Estimates, from a fitted model

Each compound, then its ML-estimated bandgap [electron-volts]
Cs0.99Na0.01Ni2B3O7 = 3.71
Bi1.5Sb0.5Te2.6Se0.4 = 0.21
HgCs2Ge3Se8 = 2.17
Ba6Si4PdS15 = 2.27
Zr0.99V0.01O0.97Se1.03 = 2.01
Nb5Cs3O14 = 3.51
Fe9Hf2K6Te16 = 0.32
LiH3Si2O6 = 7.63
NaNb0.02Yb0.98Se2 = 1.81
CaZn1.8Fe0.2N2 = 1.83
Ni0.994Bi0.006O = 3.77
Na2CaSb4O12 = 3.97
TeH2Br6 = 2.53
Yb4Fe(YS5)2 (Pbcm) = 1.40
Hg0.96Sr0.04S = 1.72
Te2Mo3Se7I10 = 1.20
Yb0.75Sr0.25Mn2Sb2 = 0.33
CsSr2.55Ca0.45MnN3 = 1.10
Sr0.96Ca0.04Pt3O4 = 0.31
LuScFe2Se6 = 0.51
HgNaSbS3 = 2.13
Zn0.3Hg0.7Te = 0.28
CuTa2K3S12 = 1.88
SrGa2S4 = 3.98
ZnCl0.01Br1.99 = 5.33
Co0.2Ni0.8O = 3.55
BiHTeSe2 = 0.75
Mn0.9Mg0.1Se = 2.80
Sr2BO3Br = 5.35
AlYMgS4 = 3.59
TlHoS2 = 2.02
InCd2GdSe5 = 1.86